Pr₂PdMnO₆ [P2₁/c] / ML-r2SCAN+U / G: 64 GPa
LiNbFe₂SiP [P4/nmm] / ML-r2SCAN / G: 69 GPa